{"compound": "non-crystalline Si23.4Ba12.1Y2.3O62.3", "method": "ML-r²SCAN", "remark": "a learned potential made the glass", "static dielectric constant": 8.8}